{"formula": "SnTa2O6", "sg": "C2/c, monoclinic", "case": "Nb replacing Sn", "xc": "ML-HSE06", "remark": "further charges may be stable", "transition level ε(+1/0) measured from the VBM [eV]": 2.08}
{"formula": "bismuth oxyselenide", "sg": "Pnnm, orthorhombic", "case": "O vacancy defect", "xc": "ML-DD-RSH-CAM", "remark": "further charges may be stable", "transition level ε(+1/0) measured from the VBM [eV]": 1.25}
{"formula": "Ag8GaAl7S16", "sg": "I-4, tetragonal", "case": "antisite Ga on the Ag sublattice", "xc": "ML-HSE06", "remark": "further charges may be stable", "transition level ε(+1/0) measured from the VBM [eV]": 1.76}
{"formula": "ScGa7Sb8", "sg": "Cm", "case": "Sb vacancy", "xc": "ML-DD-RSH-CAM", "remark": "further charges may be stable", "transition level ε(+1/0) measured from the VBM [eV]": 0.38}
{"formula": "diindium trioxide", "sg": "Ia-3, cubic", "case": "Gd replacing In", "xc": "ML-r2SCAN with HSE06 band edges", "remark": "further charges may be stable; 4f levels left out", "transition level ε(+1/0) measured from the VBM [eV]": 0.42}
{"formula": "Y2Zn6Te4Se4O", "sg": "Imm2, orthorhombic", "case": "antisite Te on the Zn sublattice", "xc": "ML-HSE06", "remark": "further charges may be stable", "transition level ε(+1/0) measured from the VBM [eV]": 0.48}
{"formula": "SrSi6N8", "sg": "Imm2, orthorhombic", "case": "C replacing N", "xc": "ML-r2SCAN with HSE06 band edges", "remark": "further charges may be stable", "transition level ε(+1/0) measured from the VBM [eV]": 0.41}
{"formula": "NH4CsF2", "sg": "Pnma", "case": "Sn on F's site", "xc": "ML-DD-RSH-CAM", "remark": "further charges may be stable", "transition level ε(+1/0) measured from the VBM [eV]": 6.29}
{"formula": "Ba2MgAs2", "sg": "Cmc21, orthorhombic", "case": "Al replacing Mg", "xc": "ML-HSE06", "remark": "further charges may be stable", "transition level ε(+1/0) measured from the VBM [eV]": 1.47}
{"formula": "gallium sesquioxide", "sg": "C2/m, monoclinic", "case": "Ni replacing Ga", "xc": "ML-r2SCAN", "remark": "further charges may be stable", "transition level ε(+1/0) measured from the VBM [eV]": 1.41}
{"formula": "Ba2Si3O8", "sg": "P21/c", "case": "Al on Si's site", "xc": "ML-HSE06", "remark": "further charges may be stable", "transition level ε(+1/0) measured from the VBM [eV]": 0.23}
{"formula": "CaGa2O4", "sg": "Pna21", "case": "La on Ca's site", "xc": "ML-HSE06", "remark": "further charges may be stable", "transition level ε(+1/0) measured from the VBM [eV]": 4.91}
{"formula": "CuHgSeBr", "sg": "Pmma, orthorhombic", "case": "interstitial H", "xc": "ML-r2SCAN+rVV10 with HSE06 band edges", "remark": "further charges may be stable", "transition level ε(+1/0) measured from the VBM [eV]": 0.58}
{"formula": "Cs2Sb2As4Te", "sg": "P-1", "case": "Sb vacancy", "xc": "ML-HSE06", "remark": "further charges may be stable", "transition level ε(+1/0) measured from the VBM [eV]": 0.44}
{"formula": "Na2Sn6O13", "sg": "C2/m, monoclinic", "case": "O self-interstitial", "xc": "ML-r2SCAN with HSE06 band edges", "remark": "further charges may be stable", "transition level ε(+1/0) measured from the VBM [eV]": 1.48}
{"formula": "SrCa3Ge2", "sg": "Pmc21", "case": "Co on Ca's site", "xc": "ML-HSE06", "remark": "further charges may be stable", "transition level ε(+1/0) measured from the VBM [eV]": 0.03}
{"formula": "AgAlSe2", "sg": "I-42d", "case": "Si on Al's site", "xc": "ML-HSE06", "remark": "further charges may be stable", "transition level ε(+1/0) measured from the VBM [eV]": 2.16}
{"formula": "ZnC4N2H4Cl2", "sg": "C2/m, monoclinic", "case": "Cl vacancy defect", "xc": "ML-DD-RSH-CAM", "remark": "further charges may be stable", "transition level ε(+1/0) measured from the VBM [eV]": 4.66}
{"formula": "zircon-type holmium(III) arsenate", "case": "As vacancy defect", "xc": "ML-r2SCAN with HSE06 band edges", "remark": "further charges may be stable; 4f levels left out", "transition level ε(+1/0) measured from the VBM [eV]": 2.96}
{"formula": "AgMg2GaS4", "sg": "I-42m, tetragonal", "case": "Tb replacing Ag", "xc": "ML-HSE06", "remark": "further charges may be stable; 4f levels left out", "transition level ε(+1/0) measured from the VBM [eV]": 2.72}
{"formula": "YMgAlSe4", "sg": "Imma, orthorhombic", "case": "Br replacing Se", "xc": "ML-r2SCAN+rVV10 with HSE06 band edges", "remark": "further charges may be stable", "transition level ε(+1/0) measured from the VBM [eV]": 1.34}
{"formula": "Ba3Si2O7", "sg": "I4/mmm, tetragonal", "case": "Si vacancy defect", "xc": "ML-r2SCAN with HSE06 band edges", "remark": "further charges may be stable", "transition level ε(+1/0) measured from the VBM [eV]": 0.73}
{"formula": "cadmium monosulfide", "sg": "Fm-3m, cubic", "case": "Ge replacing S", "xc": "ML-r2SCAN with HSE06 band edges", "remark": "further charges may be stable", "transition level ε(+1/0) measured from the VBM [eV]": 1.08}
{"formula": "Y2O2S", "sg": "P-3m1", "case": "V on Y's site", "xc": "ML-HSE06", "remark": "further charges may be stable", "transition level ε(+1/0) measured from the VBM [eV]": 1.41}
{"formula": "K4TlY3O8", "sg": "R-3m, rhombohedral", "case": "antisite Tl on the Y sublattice", "xc": "ML-DD-RSH-CAM", "remark": "further charges may be stable", "transition level ε(+1/0) measured from the VBM [eV]": 1.35}
{"formula": "YAc2Al3Te6", "sg": "C2/m, monoclinic", "case": "Te vacancy defect", "xc": "ML-HSE06", "remark": "further charges may be stable", "transition level ε(+1/0) measured from the VBM [eV]": 0.51}
{"formula": "YAg(SeO4)2", "sg": "R-3, rhombohedral", "case": "Ag vacancy defect", "xc": "ML-r2SCAN with HSE06 band edges", "remark": "further charges may be stable", "transition level ε(+1/0) measured from the VBM [eV]": 0.75}
{"formula": "cadmium(II) selenide", "sg": "F-43m, cubic", "case": "F replacing Se", "xc": "ML-DD-RSH-CAM", "remark": "further charges may be stable", "transition level ε(+1/0) measured from the VBM [eV]": 2.02}
{"formula": "ZnSnSbAs", "sg": "Cc, monoclinic", "case": "Fe replacing Zn", "xc": "ML-r2SCAN+rVV10 with HSE06 band edges", "remark": "further charges may be stable", "transition level ε(+1/0) measured from the VBM [eV]": 0.04}
{"formula": "Cd13TeS12", "sg": "R-3, rhombohedral", "case": "antisite Te on the Cd sublattice", "xc": "ML-r2SCAN+rVV10 with HSE06 band edges", "remark": "further charges may be stable", "transition level ε(+1/0) measured from the VBM [eV]": 0.68}
{"formula": "Zn3BeO4", "sg": "Pmn21", "case": "Al on Zn's site", "xc": "ML-r2SCAN with HSE06 band edges", "remark": "further charges may be stable", "transition level ε(+1/0) measured from the VBM [eV]": 3.45}
{"formula": "AcVO4", "sg": "I41/amd, tetragonal", "case": "interstitial H", "xc": "ML-r2SCAN with HSE06 band edges", "remark": "further charges may be stable", "transition level ε(+1/0) measured from the VBM [eV]": 3.49}